Predictions of a model fitted to DFT (not first-principles results)

When In₃Ir₂La₂ (C2/m) is calculated with ML-r2SCAN, the longitudinal elastic wave velocity (v_l) is 3.66 km s⁻¹.